Machine-learning estimates, not calculations

beta-Ga2O3 [C2/m], V(Ga)–Mo(Ga) center
functional: ML-HSE06
remark: shallow levels aren't counted
(2+/1+) double donor level above the valence band: 0.95 eV

rhombohedral perovskite LaAlO3, Li(i)–Be(La) center
functional: ML-estimated HSE06
pairing energy (Be(La)^{••} + Li(i)^{•} -> (Be(La)–Li(i))^{•••}, > 0 is attractive): 0.65 eV

Si, Pd(Si)–As(Si) center
functional: surrogate HSE06
remark: shallow levels aren't counted
(1+/0) donor level above the valence band: 0.55 eV

monoclinic InGaZnO4 [P2/m], Sn(In)–Ge(Ga) center, long-range-ordered alloy
functional: surrogate HSE06
pairing energy (EF at midgap, > 0 is attractive): -0.36 eV